{"formula": "Sc6In8GeSb2S7", "sg": "Pmm2", "xc": "ML-r2SCAN", "reflectance (450 nm) [%]": 46.9}
{"formula": "Ti13Nb3In6Mo4", "sg": "C2", "xc": "ML-r2SCAN", "lowest plasmon [eV]": 16.1}
{"formula": "Sr2Ni2AlGe3", "sg": "Cm, no. 8", "xc": "ML-r2SCAN", "elastic constant (C12) [GPa]": 39}
{"formula": "BaPd6Sn4", "sg": "P-6m2, no. 187", "xc": "ML-r2SCAN", "Debye temperature [K]": 202}
{"formula": "AgPC4N4", "sg": "P-43m, no. 215", "xc": "ML-r2SCAN + spin-orbit coupling", "conduction spin splitting [meV]": 0.0}
{"formula": "F-43m ZnS(110) covered by I4/mmm SnF4(001), fit 2", "xc": "ML-r2SCAN+rVV10", "interface dipole [eV]": 0.88}
{"formula": "Fe2Ti3Sn(VO4)6", "sg": "P1, no. 1", "xc": "ML-r2SCAN+U shifted to the HSE06 gap", "onset of direct absorption at 1 per μm [eV]": 1.73}
{"formula": "ScAg2Ge", "sg": "Fm-3m", "xc": "ML-r2SCAN", "states at Fermi level [per eV per atom]": 0.359}
{"formula": "B3Te3Pt2S3", "sg": "Pm, no. 6", "xc": "ML-r2SCAN+rVV10 shifted to the HSE06 gap", "birefringence at long wavelengths": 0.82}
{"formula": "Sr7ZrBi9P9O45", "sg": "P21, no. 4", "xc": "ML-r2SCAN shifted to the HSE06 gap", "direct absorption at 589 nm [per μm]": 0.0}
{"formula": "MgSc4Al4IrPt", "sg": "P-62m", "xc": "ML-r2SCAN", "elastic constant (C11) [GPa]": 166}
{"formula": "Y3ScSe6", "sg": "R-3, no. 148", "xc": "ML-r2SCAN+rVV10", "Young's modulus [GPa]": 61}